# Predictions of a model fitted to DFT for known or invented materials

ML-DFT-r2SCAN gives SrPt3 (space group R-3m) an imaginary part of the interband dielectric function at 0.5 eV of 64. ML-r2SCAN+rVV10 gives AgIr2Te4 (space group P2/m, No. 10) an imaginary part of the interband dielectric function at 0.5 eV of 13.1. ML-DFT-r2SCAN predicts that Ta2VCo (space group P4/mmm, No. 123) has an imaginary part of the interband dielectric function at 0.5 eV of 64. ML-DFT-r2SCAN predicts that LaRhCuGa2 (space group P4/nmm, No. 129) has an imaginary part of the interband dielectric function at 0.5 eV of 68.